Estimates from a network trained on simulations for materials that may not exist (not calculations).

[ML-DFT-r2SCAN] La2PdZn3Rh4 (P-4m2, No. 115): lowest of the three principal unscreened plasma energies = 2.39 eV
[ML-DFT-r2SCAN] Pd6MgAg5 (Immm, No. 71): lowest of the three principal unscreened plasma energies = 5.66 eV
[ML-DFT-r2SCAN] Y4Ni3Pd (Pm, No. 6): lowest of the three principal unscreened plasma energies = 2.77 eV
[ML-DFT-r2SCAN] TiCoBe2 (I4/mmm, No. 139): lowest of the three principal unscreened plasma energies = 3.16 eV
[ML-DFT-r2SCAN] Ta4W3Co (Pmmm, No. 47): lowest of the three principal unscreened plasma energies = 4.32 eV
[ML-r2SCAN+rVV10] AuSbTe4 (C2/m, No. 12): lowest of the three principal unscreened plasma energies = 5.70 eV
[ML-DFT-r2SCAN] YPd2Si2 (P42/nmc, No. 137): lowest of the three principal unscreened plasma energies = 4.76 eV
[ML-DFT-r2SCAN] Zn2PdIn8 (P4/mmm, No. 123): lowest of the three principal unscreened plasma energies = 7.03 eV
[ML-DFT-r2SCAN] BaLuSi2 (Amm2, No. 38): lowest of the three principal unscreened plasma energies = 1.65 eV
[ML-DFT-r2SCAN] Mg2Ir5CoB2 (P4/mbm, No. 127): lowest of the three principal unscreened plasma energies = 2.45 eV
[ML-DFT-r2SCAN] LaPdAlSi2 (C2): lowest of the three principal unscreened plasma energies = 2.87 eV
[ML-DFT-r2SCAN] Ir2PtB2 (I4/mmm, No. 139): lowest of the three principal unscreened plasma energies = 2.48 eV
[ML-DFT-r2SCAN] Pd5InZn4 (P4/mmm, No. 123): lowest of the three principal unscreened plasma energies = 6.34 eV
[ML-DFT-r2SCAN] Pd5Be4Zn (P4/mmm, No. 123): lowest of the three principal unscreened plasma energies = 5.96 eV
[ML-DFT-r2SCAN] CaCoSn5 (P4/mmm, No. 123): lowest of the three principal unscreened plasma energies = 3.67 eV
[ML-DFT-r2SCAN] Sr3MgNi3 (Cmcm): lowest of the three principal unscreened plasma energies = 2.23 eV
[ML-DFT-r2SCAN] ErCoIr (Pnma, No. 62): lowest of the three principal unscreened plasma energies = 2.45 eV
[ML-DFT-r2SCAN] MnRuAs (P-62m, No. 189): lowest of the three principal unscreened plasma energies = 1.96 eV
[ML-DFT-r2SCAN] MnPd6In5 (Cmmm, No. 65): lowest of the three principal unscreened plasma energies = 6.00 eV
[ML-DFT-r2SCAN] Ba6Ir2Ag (P-31m, No. 162): lowest of the three principal unscreened plasma energies = 1.99 eV
[ML-DFT-r2SCAN] MgPd6Pt (I4122, No. 98): lowest of the three principal unscreened plasma energies = 3.89 eV
[ML-DFT-r2SCAN] InGa7Ni5Ag7Au14 (P-3m1): lowest of the three principal unscreened plasma energies = 4.71 eV
[ML-DFT-r2SCAN] Ti2SnC (R3m): lowest of the three principal unscreened plasma energies = 2.85 eV
[ML-DFT-r2SCAN] Li10Al6Ni42P17 (Fmmm): lowest of the three principal unscreened plasma energies = 1.65 eV
[ML-DFT-r2SCAN] MnBeGe4Rh4 (Immm, No. 71): lowest of the three principal unscreened plasma energies = 2.46 eV
[ML-DFT-r2SCAN] Zr2ZnRh9 (P4/mmm): lowest of the three principal unscreened plasma energies = 4.45 eV
[ML-r2SCAN+rVV10] Nb2WSe6 (C2/m, No. 12): lowest of the three principal unscreened plasma energies = 0.91 eV
[ML-DFT-r2SCAN] ScMg3Ge4 (P4/mmm): lowest of the three principal unscreened plasma energies = 6.17 eV
[ML-DFT-r2SCAN] Ba2SrCu7Si7 (Pmm2, No. 25): lowest of the three principal unscreened plasma energies = 2.48 eV
[ML-DFT-r2SCAN] Hf4C2BiP (P-6m2): lowest of the three principal unscreened plasma energies = 2.07 eV
[ML-DFT-r2SCAN] Hf2ZrAgMg2Al3 (Amm2, No. 38): lowest of the three principal unscreened plasma energies = 2.24 eV
[ML-DFT-r2SCAN] Ba2Ge3CuSb4 (P3c1, No. 158): lowest of the three principal unscreened plasma energies = 1.19 eV